{"formula": "Ti2Mn", "sg": "I4/mmm, tetragonal", "xc": "ML-r2SCAN", "plasma frequency [eV]": 3.87}
{"formula": "film of tantalum disilicide on beryllium telluride (001)", "xc": "ML-r2SCAN", "interface energy [J/m²]": 1.79}